Source of all values: a machine-learned model estimating the named method's output, not calculations or measurements. Some random noise has been added.

Note that the ML-hybrid DFT (HSE06) E_b for neutral pair from neutral constituents (> 0 is attractive) for As on Si's site next to interstitial Mo in diamond cubic Si (Fd-3m) is about 0.2 eV.
With the ML-DFT (r2SCAN) functional, the segregation energy per atom (most stable interface position minus a position inside the semiconductor) for P occupying one Ge site at the interface of Ge(110) with an overlayer of Hf5Si3 (Mn5Si3 type) (remark: an idealized interface) works out to -1.8 eV.
System: the iron–carbon complex (Feᵢ–C_Si) in zinc-blende Si₀.₅Ge₀.₅ (atomically ordered alloy); functional: ML-hybrid DFT (HSE06); binding energy (neutral pair from neutral constituents, positive means attraction): 0.3 eV.
For a single Ga atom replacing Si at the RhGe/SiGe(110) interface (remark: an idealized interface), ML-DFT (r2SCAN) gives the segregation energy (dopant energy at the best interface site minus that inside the semiconductor) as about -0.6 eV.
Evaluating the binding energy (positive if they attract) (between neutral defects) for P on Si's site next to interstitial Na in diamond cubic Si (Fd-3m) with ML-hybrid DFT (HSE06) gives 0.6 eV.
ML-DFT (r2SCAN) puts the segregation energy (best interface site versus semiconductor bulk, negative values favour pile-up) for substitutional Zn at the Si(110) face beneath a layer of Mg (hcp) (remark: an idealized interface) at about -1.2 eV.
The ML-DFT (r2SCAN) segregation energy (negative when the best interface site is more stable than a site inside the semiconductor) for Ga on the Si sublattice at the Gd5Si3/Si(111) interface (remark: an idealized interface) is about -0.6 eV.
When Bi on Zr's site next to interstitial N in HfZrO4 (Pc, an ordered alloy) is treated with ML-hybrid DFT (HSE06), the binding energy (positive if they attract) (between neutral defects) is 3.42 eV.
ML-hybrid DFT (HSE06) puts the association energy (neutral defects, positive means attraction) for interstitial Ru next to interstitial Ta in zinc-blende SiGe (F-43m, an ordered alloy) at 1.2 eV.
Note on an extra Ru atom between lattice sites trapped by the vacancy-dopant cluster GaV in diamond cubic Si (Fd-3m) (remark: all defects neutral): incremental interstitial binding energy with ML-hybrid DFT (HSE06) is about 3.8 eV.
The short answer is that the ML-hybrid DFT (HSE06) binding energy (neutral pair from neutral constituents, > 0 is attractive) for Ge on Zr's site next to Sb on Zr's site in monoclinic ZrO2 (P21/c) is 0.5 eV.
ML-DFT (r2SCAN) bulk-to-interface segregation energy for an interstitial Li atom at the buried interface of Pd-covered Si(111) (remark: an idealized interface): about -0.5 eV.
